# Learned estimates of DFT results for materials that may not exist (not first-principles results)

When MgSiSrOx glass (Mg:Si:Sr = 55:41:4) is calculated with an ML model of a learned potential, the density is 2.81 g/cm3. When the amorphous Zr₀.₆Sc₀.₄O₁.₈/ML MoS₂ heterojunction is calculated with ML-r2SCAN with hybrid band edges (remark: a learned potential made the glass; this method failed a lab check), the conduction band offset (Zr₀.₆Sc₀.₄O₁.₈ relative to MoS₂) is 2.23 eV. We ran ML-r2SCAN+rVV10 with HSE06 band edges on the V_{Cl} defect in tetragonal AcY₂Cl₃O₃ (#129) (remark: further charges may be stable) and found that its E(0/+) - E_VBM is 4.64 eV. When rhombohedral HgGa₄Sb₄Te (#160) is calculated with ML-r2SCAN, the isotropic average of the lattice thermal conductivity tensor at room temperature without isotopic disorder (phonon Boltzmann equation, r2SCAN meta-GGA) is 3.4 W/(m·K). When Ti3V2CdCN (P-3m1) is calculated with ML-r2SCAN, the E_form is -0.82 eV per atom. We ran ML-r2SCAN on K2Ru(SeO4)2·6H2O (P21/c) and found that its E_form is -1.10 eV per atom. When a (001)-oriented surface of monoclinic Er₂O₂Te (#15) is calculated with ML-r2SCAN (remark: 4f levels left out), the ionization potential is 5.62 eV. We ran ML-r2SCAN+rVV10 with HSE06 band edges on substitutional vanadium on the scandium site in monoclinic Y₂ScCrS₆ (#14) (remark: further charges may be stable) and found that its E(0/+) - E_VBM is 0.44 eV. We ran ML-r2SCAN on Na7Y35TiCu3Pb28S4 (I4/mmm) and found that its E_form is -0.83 eV per atom. We ran ML-r2SCAN+U on orthorhombic RbY(HPO₄)F₂ (#20) and found that its bulk modulus K is 59 GPa. We ran an ML model of a dielectric-dependent hybrid with spin–orbit coupling on the AgTaO₃/LaAlₓSc₁₋ₓO₃ (x = 0.5) heterojunction, (001) orientation, at the in-plane lattice constant of Ba₀.₅Sr₀.₅HfO₃ (remark: this method failed a lab check) and found that its electron barrier from AgTaO₃ into LaAl₀.₅Sc₀.₅O₃ is 2.29 eV. When hexagonal SbMoB₈ (#187) is calculated with ML-HSE06, the predicted E_g is 0.00 eV.